{"formula": "triclinic ZnSc₂VO₆", "sg": "P1", "xc": "ML-r2SCAN+U and HSE06", "total IR intensity [km/mol]": 12080}